Estimates from a network trained on simulations for materials that may not exist (not simulated directly)

Crystal	Symmetry	Method	Remark	Result
TaGa3Sr3Si2O14	P321, no. 150	ML-r2SCANh	-	electronic part of the relative permittivity (εel) 3.13
amorphous Sb64La36 oxide	-	ML-HSE06	a learned potential made the glass	estimated Eg including tail states 4.05 eV